Estimates, from a fitted model

# ML-estimated band-gap energy [electronvolts]; ML-estimated Young's modulus [GPa]; ML-estimated formation enthalpy [eV/atom]
LiCa2Fe2N3 0.93 128 -0.78
BSn4Se8 1.27 28.9 -0.38
K3TlCl6 3.21 17.5 -1.70
Sr2SmGaS5 3.02 72 -2.01
Cs2MgSi3Te8 1.68 20.9 -0.61
Fe4O10SiZn2 2.21 176 -1.98
W0.96Ta0.04Se2 1.54 87 -0.64
GaCuSe1.66O0.34 1.63 78 -0.69
MoRe0.7W0.3S4 1.56 91 -0.79
Cu0.304Ag0.016Bi2Se3 0.66 43.3 -0.32
Ga2Ge0.99Si0.01PbSe6 1.97 43.9 -0.57
NaScMo2O8 3.91 75 -2.47
In0.9Ga0.1GeSe 0.99 49.4 -0.41
Ag7.94Cu0.06SnSe6 0.79 35.1 -0.22
TlRhCuP3 0.65 115 -0.30
Cd0.82Zn0.18GeO2 2.61 77 -1.40